# Neural-network predictions for real and hypothetical materials (not calculations)

Formula & Space group & Case & Theory & Remark & Result \\
\hline
amorphous Ga31Sb6Se63 & - & - & an ML model of a learned potential & - & density ρ 4.68 g/cm3 \\
amorphous Sn64Zn21Si15 oxide & - & - & ML-r2SCAN+rVV10 & a learned potential made the glass & formation energy -1.89 eV/atom \\
amorphous Ge16Te61Sb23 & - & - & ML-r2SCAN+rVV10 & a learned potential made the glass & Young's modulus 21.8 GPa \\
H₃Mg₂As₄ & C2/m & - & ML-r2SCAN+rVV10 & - & modulus of rigidity (G) 10.2 GPa \\
O-terminated diamond(111) contacted by NiP₃ & - & - & ML-r2SCAN with HSE06 band edges & this method failed a lab check & Schottky barrier height for electrons 3.13 eV \\
Ba₂Tl₂BiTe₃Pd₇ & P2/m & (111) facet & ML-r2SCAN & - & workfunction 3.81 eV \\
(WO₃)₀.₆₃₉(Ta₂O₅)₀.₂₃₈(Nb₂O₅)₀.₁₂₂ glass & - & - & ML-r2SCAN with HSE06's shift & a learned potential made the glass; this method failed a lab check & predicted Tauc gap energy E_T 4.06 eV \\
a-SiO₂/a-HfO₂ (oxide layer: 50% Pb + 50% P) & - & - & ML-r2SCAN & a learned potential made the glass; this method failed a lab check; the HfO2 is largely crystalline & threshold voltage shift ΔV_th -0.762 V \\
LaY₇Ru₁₂Pt₄ & R3̄m & - & ML-r2SCAN & - & E_form -0.52 eV/atom \\
Ag₂Zr(SeO₃)₂F₂ & Cmce & Nb replacing Zr (Nb_Zr) & ML-HSE06 & further charges may be stable & acceptor ionization energy (0/-1) 2.70 eV \\
PbSe(100) [Fm3̄m]/GeTe(111) [Fm3̄m] heterointerface & - & - & ML-r2SCAN+rVV10 with HSE06 band edges & - & valence-band offset (PbSe minus GeTe) -0.64 eV \\
Sc₆SbAs₃S₂ & C2/m & - & ML-r2SCAN & - & B_0 90 GPa \\
lanthanum orthoniobate & Amm2 & - & ML-r2SCAN & - & high-frequency relative permittivity 4.80 \\
RbTlCdS₃ & Cc & - & ML-r2SCAN+rVV10 & - & E_form -0.76 eV/atom \\
Co₆₁Fe₁₃Cr₄B₂₂ glass (at.%) & - & - & ML-r2SCAN & a learned potential made the glass & formation energy 0.02 eV/atom \\
Ir(111) on top of BeO(112̄0) (wurtzite structure) & - & - & ML-r2SCAN+rVV10 with HSE06 band edges & - & Schottky barrier height for electrons 5.76 eV \\